Calculated results with some random noise added

approximate hybrid DFT (HSE06) run on monoclinic ZrO2 [P21/c], Mg substitutional on Zr paired with a Ti substitutional on Zr (Mg_Zr–Ti_Zr) finished: transition level below conduction band (-2/-3) = 1.29 eV